Estimates, from a fitted model

compound | ML-estimated incompressibility [GPa]
Cs<sub>2</sub>SbF<sub>7</sub>, 15.2
Si<sub>0.36</sub>Sn<sub>0.64</sub>, 59
Li2OsO4, 69
Ni<sub>2.96</sub>Ge<sub>0.08</sub>Al<sub>0.88</sub>Ta<sub>0.08</sub>, 180
Gd2SiO5, 116
Ni0.5In0.5Te2, 39.3
RuPd, 239
MgYSbTeO<sub>8</sub>, 144
OsMn<sub>2</sub>N<sub>4</sub>, 162
MnMgSe<sub>3</sub>, 56
EuAgSe2, 56
V0.9215Mn0.0485Sb2, 81
Na0.018Ca0.982H2O2 (P-3m1), 33.0
W<sub>4</sub>Cr<sub>2</sub>O<sub>11</sub>, 228
cubic V<sub>2</sub>Al<sub>16.16</sub>Ga<sub>4.04</sub> (Fd-3m), 94
Mo<sub>3</sub>Mg<sub>2</sub>C, 161
NaBGe<sub>3</sub>O<sub>8</sub>, 80
IrIn<sub>5</sub>Nd, 81
IrNiNbMn, 200
titanium orthosilicate (TiSiO<sub>4</sub>), 173
CoCa<sub>2</sub>Br<sub>2</sub>O<sub>2</sub>, 46.9
In<sub>0.85</sub>Al<sub>0.15</sub>O, 106
Zr<sub>0.94</sub>Y<sub>0.06</sub>O<sub>1.971</sub>, 185
TaAg3S4, 24.2
Sm1.91Bi0.09Ir2O7, 198
NaInTe<sub>1.96</sub>S<sub>0.04</sub>O<sub>6</sub>, 46.2
SnRb<sub>4</sub>F<sub>6</sub>, 22.5
Eu0.9Ba0.1Pd3B0.48, 127
Ba<sub>0.95</sub>Ag<sub>0.05</sub>Pd<sub>2</sub>Se<sub>4</sub>, 38.7
CsPb<sub>1.97</sub>Co<sub>0.03</sub>Br<sub>5</sub>, 12.5
In<sub>2</sub>Te<sub>0.05</sub>Rh<sub>3</sub>S<sub>1.95</sub>, 107
CaNi<sub>0.99</sub>Zn<sub>0.01</sub>Ge<sub>2</sub>O<sub>6</sub>, 118